crystal & functional & remark & EWF [eV] \\
\hline
a-ZrO$_{2}$ with a crystalline NbMoN$_{2}$ overlayer, with 2 O/nm² at the interface & ML-DFT (r2SCAN) & a learned potential made the glass; this method failed a lab check & 4.3 \\